K2C3O5N4 (P21/c)
functional: ML-r2SCAN
remark: without LO-TO splitting
maximum zone-center phonon frequency (no LO-TO splitting): 1894 1/cm

Sc2Ni7P4Pd (Amm2)
functional: ML-r2SCAN
remark: without LO-TO splitting
maximum zone-center phonon frequency (no LO-TO splitting): 425 1/cm

CaRh2Se4 (Pnma)
functional: ML-r2SCAN
remark: without LO-TO splitting
maximum zone-center phonon frequency (no LO-TO splitting): 269 1/cm

Y2P4O13 (C2221)
functional: ML-r2SCAN
remark: without LO-TO splitting
maximum zone-center phonon frequency (no LO-TO splitting): 1282 1/cm

KLiTlGaF6 (F-43m)
functional: ML-r2SCAN
remark: without LO-TO splitting
maximum zone-center phonon frequency (no LO-TO splitting): 531 1/cm

iron vanadate (FeVO4) (P2/c)
functional: ML-r2SCAN+U
remark: without LO-TO splitting
maximum zone-center phonon frequency (no LO-TO splitting): 817 1/cm

LaNiN2 (P21/c)
functional: ML-r2SCAN+U
remark: without LO-TO splitting
maximum zone-center phonon frequency (no LO-TO splitting): 929 1/cm

Pa2Zn4ReF12 (I-4m2)
functional: ML-r2SCAN
remark: without LO-TO splitting
maximum zone-center phonon frequency (no LO-TO splitting): 476 1/cm

LiInSnO4 (P4122)
functional: ML-HSE06
remark: without LO-TO splitting
maximum zone-center phonon frequency (no LO-TO splitting): 690 1/cm

YGeS3 (P21/c)
functional: ML-r2SCAN+rVV10
remark: without LO-TO splitting
maximum zone-center phonon frequency (no LO-TO splitting): 430 1/cm

Bi2Ag2O2TeSe (P4mm)
functional: ML-r2SCAN
remark: without LO-TO splitting
maximum zone-center phonon frequency (no LO-TO splitting): 395 1/cm

Al3MoO6 (Ia-3)
functional: ML-r2SCAN+U
remark: without LO-TO splitting
maximum zone-center phonon frequency (no LO-TO splitting): 793 1/cm